Surrogate-model predictions

ML-r2SCAN+rVV10 predicts that Fm-3m Th(111) on P42/mnm Ti2N(111) has a work of separation of 2.89 J/m².

ML-r2SCAN+rVV10 predicts that R-3m KLuS2(10-14) on P4/nmm BaHfN2(001) has a work of separation of 1.04 J/m².

ML-r2SCAN+rVV10 gives a Hf(0001) coating on Re-terminated ReB2(0001) (remark: this method has passed no lab check, and failed one on pairs that react) a work of separation of 5.08 J/m².

ML-r2SCAN+rVV10 gives the Pm-3m YZn(111)/P6/mmm YB2(10-11) interface a work of separation of 2.47 J/m².

ML-r2SCAN+rVV10 gives the Pnnm CuSe2(010)/Pm-3m RuAl(110) interface a work of separation of 2.24 J/m².

ML-r2SCAN+rVV10 gives R-3 CaMgC2O6(10-11) on Fm-3m BaF2(110) a work of separation of 0.64 J/m².

ML-r2SCAN+rVV10 predicts that the I41md NbAs(101)/Fm-3m ZrN(100) interface has a work of separation of 2.01 J/m².

ML-r2SCAN+rVV10 gives the Pn-3m Cu2O(110)/F-43m ScNiBi(110) interface a work of separation of 2.23 J/m².

ML-r2SCAN+rVV10 predicts that Pm-3m PrCd(111) on Im-3m Na(110) has a work of separation of 0.89 J/m².

ML-r2SCAN+rVV10 predicts that the P2/c ScTaO4(110)/P2/c MgWO4(110) interface has a work of separation of 1.65 J/m².

ML-r2SCAN+rVV10 predicts that I41/amd Sn(100) on Pm-3m BaSnO3(110) (remark: this method failed a lab check: work of separation) has a work of separation of 1.18 J/m².

ML-r2SCAN+rVV10 predicts that the Cmcm TaB(001)/Pmn21 WTe2(001) interface has a work of separation of 1.27 J/m².

ML-r2SCAN+rVV10 predicts that the Pnma Ni2Ge(001)/Pbca HfO2(010) interface (remark: this method failed a lab check: work of separation) has a work of separation of 1.41 J/m².

ML-r2SCAN+rVV10 predicts that the Pm-3m NbIr3(111)/P6222 NbSi2(0001) interface has a work of separation of 5.2 J/m².

ML-r2SCAN+rVV10 predicts that the Pnma CaSnO3(010)/Pmc21 AlInN2(100) [wurtzite (11-20)] interface has a work of separation of 3.25 J/m².

ML-r2SCAN+rVV10 predicts that the R-3m PtTe(0001)/P-3m1 Ac2O3(0001) interface (remark: this method failed a lab check: work of separation) has a work of separation of 1.21 J/m².